README: all listed values are machine-learned estimates of what the stated method would give and should not be cited as calculations or measurements. Some random noise has been added.

Applied to a nearest-neighbor Li<sub>i</sub>–Mg<sub>Cd</sub> pair in CdTe (cadmium telluride), ML-hybrid DFT (HSE06) gives the pair binding energy (neutral defects, isolated defects minus complex) as 0.53 eV.
Checked the ML-hybrid DFT (HSE06) binding energy for neutral defects (positive = bound) for Au on N's site next to interstitial Cl in Si2N2O (Cmc21) and got 2.6 eV.
Checked the ML-hybrid DFT (HSE06) neutral-pair binding energy (positive when the pair is more stable than its separate neutral parts) for the Br-on-Se substitution in the first coordination shell of Si occupying one Mo site in single-layer MoSe2 and got 2.4 eV.
In the case of the complex formed by Co at the Sr position and Se at the O position in tetragonal TiSrO$_{3}$, the binding energy (positive if they attract) (between neutral defects) from ML-hybrid DFT (HSE06) is 1.42 eV.
Result for interstitial Hf next to interstitial Pt in HfSiO4 (I41/amd), ML-hybrid DFT (HSE06) level, Eb (energy cost of separating the pair) for neutral pair from neutral constituents: about 3.1 eV.
The ML-hybrid DFT (HSE06) number for the binding energy (positive if they attract) (between neutral defects) of a defect pair of F at an interstitial site and a La vacancy (F_{i}–V_{La}) in rhombohedral perovskite lanthanum aluminium oxide is 1.4 eV.
For a system consisting of the H–Pt complex (H_P–Ptᵢ) in zinc blende GaP (F4̄3m, no. 216), the ML-hybrid DFT (HSE06) pair binding energy for neutral pair from neutral constituents (positive = bound) is about 3.28 eV.
As for the (Ptᵢ + Alᵢ) complex in sinoite (disilicon dinitride oxide), the binding energy of the complex (neutral defects, energy cost of separating the pair) with ML-hybrid DFT (HSE06) comes out at 2.2 eV.
ML-hybrid DFT (HSE06) Eb for neutral defects (positive if bound) for the F–Zr complex (Fᵢ–Zrᵢ) in IGZO (P2/m, modeled as an ordered alloy): 4.1 eV.
Turning to Zr(i)–Co(i) in zinc-blende ZnS (F-43m), the ML-hybrid DFT (HSE06) pair binding energy (> 0 is attractive) for neutral pair from neutral constituents amounts to about 2.2 eV.
Evaluating the binding energy of the complex (neutral pair from neutral constituents, positive if bound) for the Ta-Pd pair (Ta_{Hf}–Pd_{i}) in monoclinic HfZrO4 (HZO) (Pc, monoclinic, modeled as an ordered alloy) with ML-hybrid DFT (HSE06) gives 0.7 eV.
For Bi on P's site next to interstitial Ti in zinc-blende GaP (F-43m), the binding energy (positive if they attract) (between neutral defects) at the ML-hybrid DFT (HSE06) level of theory is about 0.6 eV.
For the pair binding energy for an empty S lattice site immediately neighbouring the Sr-on-W substitution in single-layer WS2 (remark: all defects neutral), the ML-hybrid DFT (HSE06) value is about 1.9 eV.
